Estimates from a network trained on simulations for known or invented materials

Compound, Symmetry, Theory, Remark, Result
BaTa8O14, "Pbam, no. 55", ML-HSE06, -, predicted minimum direct band gap 1.15 eV
Sr3Pd3Al8, "Immm, no. 71", ML-r2SCAN, -, cohesive energy per atom 3.84 eV/atom
Ni2SbTe, "Amm2, no. 38", ML-r2SCAN, -, luminous transmittance of a 10 nm thick film 33.1 %
In2Te5, I4/m, ML-r2SCAN+SOC, -, hole-band spin splitting 0.00 meV
Na(110) on SrHfO3(001) (orthorhombic perovskite structure), -, ML-r2SCAN+rVV10, this method failed a lab check, contact angle (CA) 0 degrees
Hf7TiO16, "P-1, no. 2", ML-r2SCAN+rVV10 and r2SCAN, -, infrared intensity sum 26225 km/mol
"melt-quenched amorphous barium titanium germanium silicon oxide (Ti/(Ba+Ti+Ge+Si) = 0.29, Ge/(Ba+Ti+Ge+Si) = 0.18, Si/(Ba+Ti+Ge+Si) = 0.14)", -, ML-r2SCAN+rVV10, a learned potential made the glass, average cation coordination 5.76
SrNbF7, P21/m, ML-r2SCAN shifted to the HSE06 gap, -, V_d 62.6
Sc2Mn3Si4, P21/c, ML-r2SCAN, -, D_calc 4.59 g/cm³
AgAlO2, R3c, "ML-r2SCANh, of the electrons alone, at long wavelengths", -, real part of the refractive index 2.17
MgMn3(P2O7)2, "P21/c, no. 14", ML-r2SCAN+U shifted to the HSE06 gap, -, direct contribution to the absorption coefficient at 589 nm 0.0 per μm
Sr3Ge2B4SO16, "Ccce, no. 68", ML-r2SCAN+rVV10, -, cohesive energy per atom 5.96 eV/atom
Li4Al3Ge3O12Br, "P-43n, no. 218", ML-r2SCAN, -, compressional wave velocity 5.62 km/s
TiIrAlCr, "R3, no. 146", ML-r2SCAN, -, imaginary part of the dielectric constant at a wavelength of 633 nm 23.0
TiRuZn2, "P21/m, no. 11", ML-r2SCAN, -, total DOS at the Fermi energy calculated with SOC 0.437 per eV per atom
Ni4C3, "P1, no. 1", ML-r2SCAN, -, fraction of incident sunlight absorbed by an opaque specimen 46.5 %
C8H11N5, P-1, ML-r2SCAN+rVV10 shifted to the HSE06 gap, -, direct contribution to the absorption coefficient at 589 nm 0.0 per μm
V2Fe3Ni, "P4/mmm, no. 123", ML-r2SCAN, -, largest local spin moment inside an integration sphere 2.58 μB
Ca2Mg3I2Br8, "P-6m2, no. 187", ML-r2SCAN+rVV10, -, DOS effective mass m_d* of the conduction band 0.53 m_0
Li3Sr2Ni3N3, P-62m, ML-r2SCAN, -, D(E_F) 0.296 per eV per atom
CsK2TeF5, P4/mbm, ML-r2SCAN shifted to the HSE06 gap, -, n(0) 1.585
CuTi2SbO6, "R3, no. 146", ML-r2SCAN, -, ab-plane effective electron mass 3.7 m_0
Pt2CuAl6, "P-3m1, no. 164", ML-r2SCAN, -, minimum unscreened plasma frequency 6.80 eV
AcSb5, P21/m, ML-r2SCAN, -, D_calc 6.88 g/cm³